1. La$_{3}$O$_{3}$(PO$_{4}$) (space group C2/m, monoclinic): ML-DFT-HSE06 estimated band gap 5.72 eV
2. NaMo$_{3}$Si$_{6}$N$_{12}$ (space group P4mm, tetragonal): ML-DFT-HSE06 estimated band gap 0.12 eV
3. NaZn$_{2}$BiSe$_{4}$ (space group I$\bar{4}$2m, tetragonal): ML-DFT-HSE06 estimated band gap 1.76 eV
4. LiBiF$_{4}$ (space group Pnma, orthorhombic): ML-DFT-HSE06 estimated band gap 6.26 eV
5. La$_{6}$OBr$_{8}$ (space group R$\bar{3}$, rhombohedral): ML-DFT-HSE06 estimated band gap 0.09 eV
6. KNaPb$_{2}$Mg$_{2}$In$_{2}$Se$_{8}$ (space group C2/m, monoclinic): ML-DD-RSH-CAM with spin-orbit coupling estimated band gap 1.21 eV
7. Na2Rh2HfO6 (space group C2/m): ML-DFT-HSE06 estimated band gap 3.61 eV
8. BaMgAsI (space group R3m, rhombohedral): ML-DFT-HSE06 estimated band gap 2.18 eV
9. K3H5P4O14 (space group C2/c): ML-DFT-HSE06 estimated band gap 7.44 eV
10. SrCu$_{7}$F$_{12}$ (space group Im$\bar{3}$, cubic): ML-DFT-HSE06 estimated band gap 0.00 eV
11. KPuH$_{2}$Cl$_{8}$ (space group P$\bar{1}$, triclinic): ML-DFT-HSE06 estimated band gap 2.39 eV
12. La$_{6}$Sm$_{2}$Gd$_{2}$ZnSb$_{12}$ (space group Cmmm, orthorhombic): ML-DFT-HSE06 (remark: 4f levels left out) estimated band gap 0.00 eV
13. Mg$_{6}$Ta$_{3}$Co$_{4}$Pt$_{3}$N$_{4}$ (space group P4/mmm, tetragonal): ML-DFT-HSE06 estimated band gap 0.00 eV
14. MgSc2S4 (space group Pnma): ML-G0W0 with spin-orbit coupling estimated band gap 3.32 eV
15. Ca$_{2}$TiSbO$_{6}$ (space group P2$_{1}$/c, monoclinic): ML-DFT-HSE06 estimated band gap 0.99 eV
16. Al3O4F (space group Cc): ML-DFT-HSE06 estimated band gap 7.18 eV
17. Sr2AmO4 (space group Pbam): ML-DFT-HSE06 estimated band gap 2.54 eV
18. C$_{8}$H$_{12}$Ag$_{2}$O$_{5}$ (space group P$\bar{1}$, triclinic): ML-DFT-HSE06 estimated band gap 4.61 eV
19. Bi$_{2}$HfSnS$_{6}$ (space group Fdd2, orthorhombic): ML-DFT-HSE06 estimated band gap 1.31 eV
20. Li2MgH4 (space group Pbam): ML-DFT-HSE06 estimated band gap 4.65 eV
21. Pb5HfTi4O15 (space group Cmm2): ML-HSEsol estimated band gap 3.21 eV
22. Ca$_{3}$AlN$_{3}$ (space group P6$_{3}$/m, hexagonal): ML-GW (G₀W₀@HSE06) estimated band gap 2.57 eV
23. PuGa$_{2}$P$_{2}$ (space group P$\bar{3}$m1, trigonal): ML-DFT-HSE06 estimated band gap 0.00 eV
24. CaC$_{6}$N$_{8}$ (space group Imm2, orthorhombic): ML-GW (G₀W₀@r2SCAN) estimated band gap 6.75 eV